Neural-network predictions:

At the ML-PBEsol + spin-orbit coupling level, cubic Cu2NiCa8 in F-43m shows a resistivity at 300 K of 51 μΩ cm. According to ML-DFT-r2SCAN, triclinic Li2InTiP3O12 in P-1 has a mean lattice thermal conductivity with one isotope of each element at 300 K by the Boltzmann equation in r2SCAN of 3.02 W/(m K). According to ML-DFT-r2SCAN, Lu2ScAl3Au4 in R-3m has a resistivity at 300 K of 29.8 μΩ cm. According to ML-r²SCAN+U, CoNiGe4F12 in Cmm2 (remark: without LO-TO splitting) has a top optical phonon of 574 cm⁻¹.